Estimated by a model fitted to DFT

formula; functional; ideal work of separation [J m⁻²]
trigonal SrMg2N2(10-11)/cubic Ge(111) stack; ML-estimated r2SCAN+rVV10; 1.1